Surrogate-model predictions

1. 4H-SiC in P63mc, Mg on C's site next to Ti on Si's site: ML-HSE06 binding energy for Mg_C[+] + Ti_Si[0] → (Mg_C-Ti_Si)[+] (positive means attraction) 1.05 eV